In place of calculations or measurements, all entries below give a machine-learned model's estimate of what the named method would yield. Some random noise has been added.

The ML-HSE06 result for the association energy (neutral defects, > 0 is attractive) of the palladium–zirconium complex (PdSi–ZrSi) in zinc blende SiGe (F-43m, ordered alloy) is 0.87 eV.
Turning to Cr(110) on Fe2P-type Pd2Si(10-11) with 9.4e14 atoms/cm² of nitrogen trapped beneath the film (remark: this method has passed no lab check, and failed one on pairs that react), the ML-r²SCAN+rVV10 work of separation amounts to 1.62 J m-2.
In ML-HSE06, the binding energy (neutral pair from neutral constituents, positive = bound) associated with a defect pair of carbon replacing oxygen and sodium replacing zirconium (C_O–Na_Zr) in monoclinic O2Zr is 4.33 eV.
With ML-HSE06, the binding energy (positive if they attract) (between neutral defects) for a pair made of a W dopant on an Al site and a Ti interstitial defect in rhombohedral perovskite lanthanum aluminium oxide is 0.9 eV.
For α-Ge containing an extra zirconium atom between lattice sites attached to a monovacancy with four Sb substituted in its first shell, we find the ML-HSE06 attachment energy (one extra neutral interstitial joining a neutral cluster, positive if bound) to be 1.6 eV.
With ML-r²SCAN+rVV10, the work of separation (relaxed, with the impurity staying on whichever surface gives the lower energy) for Ru(0001) deposited over 11.6 atoms/nm² of sulfur on litharge-type PbO(001) (remark: this method failed a lab check: a work of adhesion's change between two substrates) is 0.79 J m-2.
We report the ML-HSE06 interstitial-to-cluster binding energy for an interstitial nitrogen atom bound to a complex of one vacancy and two Bi on adjoining lattice sites in diamond-cubic Ge (Fd-3m) (remark: all defects neutral) as 2.2 eV.
The binding energy (positive if they attract) (between neutral defects) for a defect pair of a Zn vacancy defect and substitutional Mg on the Zn site in wurtzite zinc oxide (P6_3mc, No. 186), according to ML-HSE06, is 0.7 eV.
In this work, the interfacial dopant segregation energy for vanadium at an interstitial site at the interface of SiGe(001) with an overlayer of Pd2Ge (remark: an idealized interface) at the ML-r2SCAN level is -1.45 eV.
For the Ru<sub>i</sub>–Pt<sub>Si</sub> pair in Si, ML-HSE06 gives the binding energy of the complex (positive = bound) for neutral defects as 1.4 eV.
According to ML-HSE06, the binding energy (positive if they attract) (between neutral defects) for the hydrogen–hafnium complex (H_{Ge}–Hf_{i}) in zinc-blende SiGe (an ordered alloy) equals 3.00 eV.
The total binding energy (energy released on assembling the neutral cluster from isolated neutral defects) that ML-HSE06 assigns to a complex of one vacancy and two N and two In on adjoining lattice sites in Si is 7.19 eV.
Within ML-r2SCAN, the segregation energy (final minus initial energy as the dopant leaves the semiconductor interior for the best interface site) for the TiB2 (AlB2 type)/Si(111) interface with antimony occupying one Si site (remark: an idealized interface) comes to -1.0 eV.
The ML-HSE06 data give the E_bind for neutral defects (positive if bound) for the Ag_{Si}-Ge_{Si} associate in zircon-type hafnium silicate as -0.1 eV.
This section concerns tin on the Si sublattice at the Si(110) face beneath a layer of Ni3Ge (remark: an idealized interface), whose bulk-to-interface segregation energy in ML-r2SCAN is about -0.66 eV.
The relaxed interfacial work of separation that ML-r2SCAN assigns to TiO2(100) (rutile type) coated with Co(0001), with 8.6 atoms of oxygen per square nanometre at the boundary (remark: not checked against measurements) is about 0.05 J m-2.
